Rough figures, taken from calculations and perturbed at random

* Hf0.5Zr0.5O2 in hafnia's polar orthorhombic form, with Hf and Zr in alternate (001) planes, Y at a site normally held by Hf immediately neighbouring La substituting for Hf: approximate HSE06 (remark: the host may rearrange around La_Hf–Y_Hf(+1)) +1/0 ionization level above the VBM 0.68 eV
* diamond cubic Si, Te occupying one Si site directly beside an empty Si lattice site: approximate HSE06 thermodynamic 0/-1 level above the valence band 1.09 eV
* w-AlN, 1NN complex of one H atom in an interstitial position with substitutional B on the Al site: approximate HSE06 +1/-1 level relative to the VBM 4.02 eV
* monoclinic ZrO2, Si_Zr-Ti_Zr pair: approximate HSE06 (remark: the host may rearrange around Si_Zr–Ti_Zr(+2)) energy of the +2/+1 transition above the valence band top 0.26 eV
* monoclinic HfO2, nearest-neighbour configuration of a single In atom replacing Hf and a single La atom replacing Hf: approximate HSE06 (remark: the host may rearrange around In_Hf–La_Hf(+2); the host may rearrange around In_Hf–La_Hf(+1); a lower state of In_Hf–La_Hf(+1) may be missing) (+2/+1) level measured from the valence band maximum 0.07 eV
* α-Al2O3 (space group R-3c), substitutional C on the O sublattice next to La in place of one Al atom: approximate HSE06 (remark: C_O–La_Al(+4) may not be converged; the host may rearrange around C_O–La_Al(+2); the host may rearrange around C_O–La_Al(+4)) transition level above valence band (+4/+2) 1.62 eV
* wurtzite GaN, Sn on Ga's site next to a vacancy of Ga: approximate HSE06 location of ε(+1/0) above the valence band edge 0.95 eV
* 4H-SiC (space group P63mc), single B atom replacing C directly beside Cl substituting for C: approximate HSE06 location of ε(0/-1) above the valence band edge 2.98 eV
* α-quartz SiO2, S on O's site next to a vacancy of Si: approximate HSE06 0/-2 thermodynamic level (from VBM) 5.41 eV
* hafnon (HfSiO4), P on Si's site next to Si on Hf's site: approximate HSE06 (remark: P_Si–Si_Hf(-4) may not be converged; the host may rearrange around P_Si–Si_Hf(-4)) ε(-1/-4) − E_V 6.38 eV